1. Sr₃La₈In₂Fe₁₅Si₁₂ in P4/nmm: ML-r²SCAN modulus of rigidity 32 GPa